Formula	Symmetry	Method	Predicted band gap [eV]
Bi6TeO12	R-3	ML-GW (G0W0@r²SCAN)	3.90
LuSb3O6	Pc	ML-HSE06	3.33
Ag2Cu6F15	C2/m	ML-HSE06	0.06
Bi16Al31CoP16	C2	ML-HSE06	0.54